Surrogate-model predictions

| Crystal | Symmetry | System | Theory | Result |
|---|---|---|---|---|
| monoclinic HfO2 | - | single S atom replacing O with the Mn-on-Hf substitution as its nearest neighbour | ML-HSE06 | binding energy of the complex formed via Mn_Hf(+1) + S_O(+4) → Mn_Hf–S_O(+5) 2.02 eV |
| monoclinic ZrO2 | P21/c | 1NN complex of one Co atom in an interstitial position with the F-on-O substitution | surrogate HSE06 | binding energy of the pair in charge state +3 -0.39 eV |
| α-Al2O3 | - | C on O's site next to Fe on Al's site | surrogate HSE06 | binding energy (positive if they attract) (between neutral defects) 1.19 eV |